These calculated values have been blurred a little, so none is exact

[approximate r2SCAN] LaAlO3, Au on interstitial sites, q = +3, rhombohedral: migration barrier (in all three dimensions) = 3.12 eV
[approximate r2SCAN] SiC (F-43m), Ge_int^0, 3C: migration barrier (in all three dimensions) = 2.03 eV